Learned estimates of DFT results for real and hypothetical materials (not simulated directly):

[ML-HSE] monoclinic MgSiO3 in C2/c, Al dopant on a Mg site (remark: further charges may be stable): transition level ε(+1/0) measured from the VBM = 6.2 eV
[ML-HSE06+SOC] In0.25Ga0.75As0.1875Sb0.8125/Al0.0625Ga0.9375As0.1875Sb0.8125 on InP(001) (remark: this method failed a lab check): conduction band step from the first layer to the second layer = 0.2 eV
[ML-r²SCAN+rVV10] monolayer Sb2Te3/CoSi2(111) interface: work of separation without relaxation = 0.7 J m-2
[ML-r²SCAN] tetragonal SnGaFe6 in I41/amd: predicted electronic band gap = 0.0 eV